Surrogate-model predictions

LaZn (111) with a TaB2 (10-11) overlayer by estimated r2SCAN+rVV10 -> work of separation 2.5 J/m²
Pm-3m BaSnO3(100) on P63/mmc YSF(10-10) by estimated r2SCAN+rVV10 -> work of separation 0.8 J/m²
YIr2 (111) with a CoSn2 (100) overlayer by estimated r2SCAN+rVV10 -> work of separation 3 J/m²
cubic PbTiO3 (100) with a LaMg3 (100) overlayer by estimated r2SCAN+rVV10 (remark: this method failed a lab check: work of separation) -> work of separation 2.3 J/m²
GaPO4 (01−12) with a Hf (0001) overlayer by estimated r2SCAN+rVV10 (remark: this method failed a lab check: a work of adhesion's change between two substrates) -> work of separation 2.6 J/m²
4H SiC (0001)A with a ZnO (0001)A overlayer by estimated r2SCAN+rVV10 -> work of separation 5.2 J/m²
LiF (100) with a SrPd2 (100) overlayer by estimated r2SCAN+rVV10 (remark: this method failed a lab check: work of separation) -> work of separation 0.5 J/m²
LuPd (110) with a Co2AlSi2 (11-20) overlayer by estimated r2SCAN+rVV10 -> work of separation 3.3 J/m²
LiBr (100) with a NbGa3 (112) overlayer by estimated r2SCAN+rVV10 (remark: this method failed a lab check: work of separation) -> work of separation 0.4 J/m²
P63/mmc Ti2InN(0001) on Pm-3m TbMg(100) by estimated r2SCAN+rVV10 -> work of separation 3.2 J/m²
Be (0001) with a FePt (001) overlayer by estimated r2SCAN+rVV10 -> work of separation 4.5 J/m²
Tc (10-11) with a MnAs (10-10) overlayer by estimated r2SCAN+rVV10 -> work of separation 3.1 J/m²